Estimates from a network trained on simulations for known or invented materials:

Crystal & Symmetry & System & Theory & Remark & (+1/0) defect level above the top of the valence band [eV] \\
\hline
CaRu$_{2}$H$_{6}$ & Pnma & hydrogen-site vacancy (V$_{\mathrm{H}}$) & ML-r²SCAN with HSE06 band edges & further charges may be stable & 1.07 \\
TaO(SbO$_{4}$) & P4/n & antimony-site vacancy (V$_{\mathrm{Sb}}$) & ML-HSE06 & further charges may be stable & 2.01 \\
RbTmO$_{2}$ & R$\bar{3}$m & fluorine at the oxygen position (F$_{\mathrm{O}}$) & ML-r²SCAN with HSE06 band edges & further charges may be stable; 4f levels left out & 5.16 \\
Ga$_{4}$SiC$_{4}$ & P6$_{3}$mc & silicon antisite on the gallium site (Si$_{\mathrm{Ga}}$) & ML-r²SCAN with HSE06 band edges & further charges may be stable & 1.78 \\
copper(I) aluminate (CuAlO$_{2}$) & R$\bar{3}$m & tantalum at the copper position (Ta$_{\mathrm{Cu}}$) & ML-HSE06 & further charges may be stable & 2.14 \\
tantalum(V) oxide (Ta$_{2}$O$_{5}$) & C2/c & nitrogen at the oxygen position (N$_{\mathrm{O}}$) & ML-DD-RSH-CAM & further charges may be stable & 2.30 \\
CaZnAsF & P4/nmm & Cr on Ca's site & ML-HSE06 & further charges may be stable & 0.12 \\
PrYO$_{3}$ & Pnma & interstitial praseodymium (Pr$_{\mathrm{i}}$) & ML-r²SCAN with HSE06 band edges & further charges may be stable; 4f levels left out & 4.81 \\
In$_{4}$SiO$_{4}$ & P4$_{2}$/n & oxygen-site vacancy (V$_{\mathrm{O}}$) & ML-HSE06 & further charges may be stable & 0.37 \\
KInCuIrSe4 & I-42d & In on Se's site & ML-r²SCAN with HSE06 band edges & further charges may be stable & 0.68 \\
orthorhombic antiperovskite Ca$_{3}$GeO & Pnma & germanium-site vacancy (V$_{\mathrm{Ge}}$) & ML-HSE06 & further charges may be stable & 0.61 \\
Sr$_{2}$Cu(BO$_{3}$)$_{2}$ & P2$_{1}$/c & interstitial hydrogen (H$_{\mathrm{i}}$) & ML-r²SCAN with HSE06 band edges & further charges may be stable & 2.39 \\
BaAgTeF & P4/nmm & nickel at the silver position (Ni$_{\mathrm{Ag}}$) & ML-HSE06 & further charges may be stable & 0.60 \\
cadmium tin phosphide (CdSnP$_{2}$) & I$\bar{4}$2d & antimony at the tin position (Sb$_{\mathrm{Sn}}$) & ML-r²SCAN+rVV10 with HSE06 band edges & further charges may be stable & 1.17 \\
Li$_{8}$TaNb$_{7}$O$_{24}$ & R3 & nitrogen at the oxygen position (N$_{\mathrm{O}}$) & ML-r²SCAN with HSE06 band edges & further charges may be stable & 1.98 \\
Ca$_{6}$Sb$_{2}$AsP & P2$_{1}$/c & germanium at the arsenic position (Ge$_{\mathrm{As}}$) & ML-r²SCAN+rVV10 with HSE06 band edges & further charges may be stable & 0.23 \\
SrGd$_{2}$O$_{4}$ & Fd$\bar{3}$m & gadolinium antisite on the strontium site (Gd$_{\mathrm{Sr}}$) & ML-HSE06 & further charges may be stable & 5.05 \\
Sr$_{2}$GaNbO$_{6}$ & I4/m & silicon at the gallium position (Si$_{\mathrm{Ga}}$) & ML-DD-RSH-CAM & further charges may be stable & 5.01 \\
MgCd$_{2}$S$_{3}$ & Cc & vanadium at the magnesium position & ML-r²SCAN with HSE06 band edges & further charges may be stable & 2.23 \\
Ra$_{2}$MgB$_{6}$O$_{12}$ & R$\bar{3}$ & lead at the boron position (Pb$_{\mathrm{B}}$) & ML-HSE06 & further charges may be stable & 2.32 \\
MgZnTe2 & Pmn21 & Te on Zn's site & ML-r²SCAN+rVV10 with HSE06 band edges & further charges may be stable & 0.52 \\
CsScS$_{2}$O$_{8}$ & P$\bar{3}$m1 & barium at the cesium position (Ba$_{\mathrm{Cs}}$) & ML-r²SCAN with HSE06 band edges & further charges may be stable & 5.07 \\
silver indium oxide (AgInO$_{2}$) & P6$_{3}$/mmc & platinum at the indium position (Pt$_{\mathrm{In}}$) & ML-DD-RSH-CAM & further charges may be stable & 1.83 \\
AgScO2 & R-3m & interstitial O & ML-r²SCAN with HSE06 band edges & further charges may be stable & 0.73 \\
magnesium metatitanate (MgTiO$_{3}$) & R$\bar{3}$ & aluminum at the magnesium position (Al$_{\mathrm{Mg}}$) & ML-HSE06 & further charges may be stable & 4.38 \\
Si$_{3}$P$_{4}$ & P$\bar{4}$3m & carbon at the phosphorus position (C$_{\mathrm{P}}$) & ML-DD-RSH-CAM & further charges may be stable & 0.11 \\
InVO4 & P21/c & interstitial In & ML-r²SCAN with HSE06 band edges & further charges may be stable & 3.58 \\
Mg2HfO4 & C2/m & N on O's site & ML-r²SCAN with HSE06 band edges & further charges may be stable & 1.01 \\
VAgF$_{6}$ & R$\bar{3}$ & interstitial silver (Ag$_{\mathrm{i}}$) & ML-DD-RSH-CAM & further charges may be stable & 3.11 \\
Sr$_{4}$CaO$_{5}$ & R$\bar{3}$m & lanthanum at the strontium position (La$_{\mathrm{Sr}}$) & ML-HSE06 & further charges may be stable & 4.87 \\
AgMg$_{2}$InSe$_{4}$ & Cm & aluminum at the magnesium position (Al$_{\mathrm{Mg}}$) & ML-r²SCAN+rVV10 with HSE06 band edges & further charges may be stable & 1.08 \\
TlDySe$_{2}$ & R$\bar{3}$m & interstitial dysprosium (Dy$_{\mathrm{i}}$) & ML-HSE06 & further charges may be stable; 4f levels left out & 1.44 \\